According to ML-r2SCAN on a learned potential's paths, Cu diffusing interstitially in Cu$_{4}$CdZnSn$_{2}$S$_{8}$ (space group P$\bar{4}$2m) (ion charge: 1, path: the easiest) has a migration barrier of 0.2 eV.